# A fitted model's guesses for possibly hypothetical materials

With ML-GW (G0W0@HSE06), we obtain for BaSi₂Sb₄ (Pnma, No. 62) an estimated band gap of 0.78 eV. With ML-r2SCAN, we obtain for a neutral N vacancy in Sc2Ti6N7 (Fm-3m) (N-rich) a formation energy of 3.39 eV. Calculations on glassy Si₀.₇₅Zr₀.₂₅O₁.₂₄N₀.₅₁ with ML-r2SCAN (remark: a learned potential made the glass) yield a static dielectric constant of 8.4. With ML-r2SCAN+rVV10, we obtain for a Fm3̄m Cu (111)/Pm3̄m HoTl (111) junction (remark: this method failed a lab check) a work of separation of 2.43 J/m². With ML-r2SCAN, we obtain for glassy Al₂O₃-TiO₂-MgO-HfO₂ (molar ratio 22:40.2:18.3:19.5) (remark: a learned potential made the glass) a static dielectric constant of 16.2. With ML-r2SCAN, we obtain for crystalline Ti3Ag on amorphous Al2O3 with 7 O/nm² between them (remark: a learned potential made the glass) a unrelaxed work of separation of 2.50 J/m². Calculations on Mg₂Hg₂TeSe₂S (P2₁/c, No. 14) with ML-r2SCAN+rVV10 yield an estimated band gap of 0.91 eV. Calculations on K3LaAc2S6 (C2/m) with ML-r2SCAN+rVV10, without spin-orbit coupling, over all directions yield a mean electron effective mass of 0.71 electron masses.